Estimates, from a fitted model

# ML-estimated bulk modulus [gigapascals]; ML-estimated highest phonon frequency [cm⁻¹]; ML-estimated fusion temperature [kelvins]; ML-estimated volume per atom [Å^3]; ML-estimated Debye temperature [K]
ReIr: 373 170 3032 14.2 445
CeSi₂Zn₂: 87 380 1422 18.5 355
ZrRuO4: 226 730 1980 11.0 538
SrSnF₆ (space group R3̄m): 47.8 600 1058 13.6 290
V₀.₀₈Ge₁.₉₂N₃: 167 970 1660 11.9 610
Zr₆Ni₁₆Ge₇: 171 300 1668 13.6 358
Zn₂FeH₆ (space group Fm3̄m): 77 1900 754 7.2 457
BiS (bismuth monosulfide): 40.1 250 959 27 165
MgNbF₆: 26.6 650 1157 14.5 372
Ba₀.₉Hg₀.₁S: 47.1 230 1838 31 222
Ti₂FeAl: 133 340 1537 14.8 467
Y₂Ga₄O₉: 177 760 2049 11.5 579
YbCrS₃: 88 360 1625 18.7 332
KCaF₃ (potassium calcium fluoride): 50 380 1409 16.8 419
Ti₅H₈C₁₀: 86 2400 1225 8.5 637
VHO₂: 131 1900 1503 8.7 592
La₀.₉₆Pr₀.₀₄S: 88 280 2389 25 274
AgCaMg₂F₇: 79 550 1203 12.5 426
RbMgAl6Cd3H27: 17.2 2000 517 13.0 330
KCe₂Se₆: 37.3 230 1308 28 197
Sc₀.₉Zr₀.₁F₃.₄: 68 600 1510 15.3 465
Ce₂ZnS₄: 66 330 1840 24 280
Sm₂Sn₂S₇: 73 350 1377 22 293
NaK(TeO₄)F·2H₂O: 35.3 2500 751 11.6 342